| crystal | symmetry | functional | result |
|---|---|---|---|
| InTeCl | P213 | ML-r²SCAN+rVV10 | bulk modulus 18.9 GPa |
| LaMg5Zr5Ag6W | Immm | ML-r2SCAN | plasma frequency 2.62 eV |